A fitted model's guesses (not first-principles results).

When Ra2As6O11 in P1, #1 is calculated with ML-DFT (r2SCAN), the vibrational free energy (1000 K) is -293 meV/atom.
We ran ML-r2SCAN+rVV10 on AgMoSO3F3 in R-3, #148 and found that its vibrational free energy (1000 K) is -271 meV/atom.
When Ra3NaAl2OsO9 in P-1, #2 is calculated with ML-DFT (r2SCAN), the vibrational free energy (1000 K) is -263 meV/atom.
We ran ML-r2SCAN+rVV10 on CuC3N2H6S in P-1, #2 and found that its vibrational free energy (1000 K) is 9 meV/atom.